Estimates for ideal, clean interfaces

[ML-predicted r2SCAN+rVV10] film of Zn₃P₂(001) on Sr₃Sn₂O₇(100): work of separation (WoS) = 1.05 J m⁻²
[ML-predicted r2SCAN+rVV10] film of Na(110) on LaPd₃(100): work of separation (WoS) = 1.69 J m⁻²
[ML-predicted r2SCAN+rVV10] film of HfC(100) on Co₂B(101): work of separation (WoS) = 3.5 J m⁻²
[ML-predicted r2SCAN+rVV10] film of AlAsO₄(0001) on GaSe(0001) [P6₃/mmc]: work of separation (WoS) = 0.35 J m⁻²